Estimated by a model fitted to DFT

According to estimated HSE06, the (Sc_Zr–Naᵢ) defect complex in hafnium zirconate (#7) (long-range-ordered alloy) (remark: shallow levels aren't counted) has a transition level above valence band (+1/0) of 0.54 eV. At the ML-estimated HSE06 level, the (V_Hf–Liᵢ) defect complex in hafnium(IV) oxide (#29) (remark: shallow levels aren't counted) shows a transition level below conduction band (0/-1) of 4.62 eV. At the estimated HSE06 level, the (Cd_C–Feᵢ) defect complex in 3C-carborundum (#216) (remark: shallow levels aren't counted) shows a transition level above valence band (+2/+1) of 0.49 eV. At the ML-estimated HSE06 level, migration of the Mo interstitial in aluminium nitride (neutral charge state) shows a migration barrier of 2.5 eV. According to estimated HSE06, the (Cl_O–Sr_Al) defect complex in α-aluminum(III) oxide (#167) (remark: shallow levels aren't counted) has a transition level above valence band (+1/0) of 0.97 eV. At the estimated HSE06 level, the (Cᵢ–Mnᵢ) defect complex in gallium mononitride shows a binding energy (positive if they attract) (C_i(0) + Mn_i(0) → C_i–Mn_i(0)) of 1.6 eV. At the surrogate HSE06 level, the (Fe_Zr–Fᵢ) defect complex in monoclinic zirconium(IV) oxide shows a binding energy (positive if they attract) (between neutral defects) of 0.58 eV. At the ML-HSE06 level, the (C_Si–Zn_Si) defect complex in alpha-quartz silicon(IV) oxide shows a binding energy (positive if they attract) (C_Si(0) + Zn_Si(-2) → C_Si–Zn_Si(-2)) of 0.67 eV.